Output of a DFT surrogate for known or invented materials:

We ran ML-r2SCAN meta-GGA on LaZrNi3Ge3 (P3) and found that its ρ(300 K) is 67 μΩ-cm.
We ran ML-HSE06 hybrid DFT on CoMnAsO6 (C2/c) and found that its estimated band gap E_g is 2.1 eV.
When Sr/Ge site exchange in Sr2Ge3O8 (C2/m) (charge: 0) is calculated with ML-r2SCAN meta-GGA, the energy cost of swapping two nearby atoms is 4.5 eV.
When amorphous zirconium barium oxide (Ba/(Zr+Ba) = 0.26) is calculated with ML-r2SCAN with HSE06's shift (remark: a learned potential made the glass; this method failed a lab check), the estimated Tauc gap is 5.2 eV.
When Ti3HgB4 (P-6m2) is calculated with ML-r2SCAN meta-GGA, the B_0 is 187 GPa.
When Co–Ta–Ga–B amorphous alloy (71 at.% Co, 11 at.% Ta, 6 at.% Ga and 12 at.% B) is calculated with ML-r2SCAN meta-GGA (remark: a learned potential made the glass; the modulus is about 15% above a fully relaxed glass's), the Young's modulus of elasticity is 167 GPa.
When Rb2AlBr5 (Pnma) is calculated with ML-r2SCAN meta-GGA, the E_form is -1.7 eV/atom.
We ran ML-r2SCAN with HSE06 band edges on a N dopant on an O site in MgGeO3 (R-3) (in the growth that favours it most) (remark: further charges may be stable) and found that its defect formation energy E^f for a mid-gap Fermi level is 3.1 eV.
When a TiN (100)/MgAs4 (103) junction is calculated with ML-r2SCAN+rVV10 (remark: this method failed a lab check), the work of separation W_sep is 0.8 J/m².
We ran ML-r2SCAN+rVV10 with HSE06 band edges on a Sn-on-In antisite in In4SnSe8 (P-4) (in the growth that favours it most) (remark: further charges may be stable) and found that its defect formation energy E^f for a mid-gap Fermi level is 0.1 eV.
When Ba/In site exchange in BaIn2ZrN4 (I-42m) (charge: 0) is calculated with ML-r2SCAN meta-GGA, the energy cost of swapping two nearby atoms is 2.3 eV.
When NaSrMg2F7 (Imma) is calculated with ML-r2SCAN meta-GGA, the estimated band gap E_g is 7.4 eV.
When Li2GeN2 (P21/c) is calculated with ML-r2SCAN meta-GGA, the estimated band gap E_g is 3.3 eV.
When Ba(OCN)I (Pnma) is calculated with ML-HSE06 hybrid DFT, the electronic part of the relative permittivity (ε_el) is 3.1.
When Al2SbP (I-42d) is calculated with ML-HSE06 hybrid DFT, the estimated band gap E_g is 1.8 eV.
We ran ML-r2SCAN+U on GeTi2O5 (Cmcm) and found that its electron effective mass m* is 2.2 m₀.
When a (103)-oriented surface of BaIn2Si2 (I4/mmm) is calculated with ML-r2SCAN meta-GGA, the surface energy σ is 0.5 J/m².
We ran ML-r2SCAN meta-GGA on Al3La on amorphous SiO2 (remark: a learned potential made the glass) and found that its unrelaxed interfacial separation energy per unit area is 1.5 J/m².
We ran ML-r2SCAN+rVV10 on a-Hf–Se–H (23 at.% Hf, 51 at.% Se and 26 at.% H, 1.981 g/cc) (remark: a learned potential made the glass) and found that its Young's modulus of elasticity is 46 GPa.
When the (010) surface of RaSe2O5 (Pbcn) is calculated with ML-r2SCAN meta-GGA, the ionisation energy is 6.4 eV.
When V6BeSi (Pm-3) is calculated with ML-r2SCAN meta-GGA, the B_0 is 184 GPa.
When a (110)-oriented surface of Ac3GaS6 (Cmc2_1) is calculated with ML-r2SCAN+rVV10, the surface energy σ is 0.7 J/m².
When Sr4NiBi2Sb2O13 (P-1) is calculated with ML-r2SCAN+U, the E_form is -2.2 eV/atom.
When FeBi3RhO (P6/mmm) is calculated with ML-r2SCAN meta-GGA, the B_0 is 62 GPa.